# Output of a DFT surrogate for real and hypothetical materials

According to ML-r2SCAN, Sc$_{16.7}$Si$_{14.5}$Y$_{5.9}$O$_{62.9}$ glass (remark: a learned potential made the glass) has a predicted E$_{gap}$ (incl. tail states) of 4.35 eV.

According to ML-r²SCAN+rVV10 with HSE06 band edges, the In$_{2}$Si$_{2}$O$_{7}$(110)/Rb$_{2}$TeCl$_{6}$(100) interface has a valence band discontinuity ΔE$_{v}$ (positive if higher in In$_{2}$Si$_{2}$O$_{7}$) of -1.36 eV.

At the ML model of the study of a defect (r²SCAN+rVV10, against HSE06's band edges, with one trapped carrier's self-interaction removed) level, Li on Mg's site in Mg6PdHf5Br36 (P321) (remark: further charges may be stable) shows a defect formation energy E$_{f}$ (E$_{F}$ at midgap, most favorable chemical potentials) of 0.69 eV.

According to ML-r2SCAN, the (3$\bar{1}$$\bar{2}$4) La7 Sb14 Sr1 Ti6 surface (R$\bar{3}$, No. 148) has an E$_{vac}$ − E$_{F}$ of 3.76 eV.